Formula & Symmetry & Case & Functional & Remark & Result \\
\hline
Hf2Zn2BSb2Rh10 & P21/c, monoclinic & - & ML-r²SCAN, quasi-harmonic to first order & - & mean linear thermal expansion at 300 K by r2SCAN 9 10⁻⁶/K \\
Au2ZnSiTe4 & I-4, tetragonal & H interstitial defect (H_{i}) & an ML model of the study of a defect (r²SCAN, against HSE06's band edges) & further charges may be stable & defect's formation energy in mid-gap, under the growth that favours it 1.5 eV \\
LiGeGaS4 & I-4, tetragonal & - & ML-r²SCAN+rVV10 & - & estimated band gap 3.1 eV \\
amorphous W35Ni24Ca23P18 & - & - & ML-r²SCAN & a learned potential made the glass & formation energy -0.1 eV/atom \\
PdBaS2 & Cmcm, orthorhombic & N-for-S substitution (N_{S}) & ML-HSE & further charges may be stable & transition level above valence band (+1/0) 0.5 eV \\
NaCl-type americium monosulfide (100) surface & - & - & ML-r²SCAN+rVV10 & - & work function 2.5 eV \\
SZO (11-20) surface & P31m, trigonal & - & ML-r²SCAN & - & ionization energy 5.9 eV \\
dicalcium nitride contact on In2AsP(001) & - & - & ML-r²SCAN with HSE06 band edges & this method failed a lab check & electron barrier -0.3 eV \\